Estimates, from a fitted model

# ML-estimated band gap [electron volts]; ML-estimated highest optical mode frequency [meV]; ML-estimated Debye temperature θ_D [kelvins]; ML-estimated static dielectric constant; ML-estimated mean atomic volume [Å³]
CeTlSeS 1.66, 30.1, 185, 19.8, 29.0
H3SClO4 7.47, 391, 259, 5.1, 12.45
Ag2BTe3 1.03, 79.2, 144, 11.9, 25.9
ErNi0.192Pt0.768Sb (No. 216) 0.17, 22.5, 264, 19.2, 22.4
SrSe3 1.55, 29.6, 215, 14.0, 26.2
LaCdTe3 0.97, 20.9, 175, 18.2, 32.7
InGeSbSe 0.58, 29.8, 183, 16.1, 27.9
Bi0.98Cs0.02GaO3 (No. 161) 3.06, 87.3, 321, 50, 12.80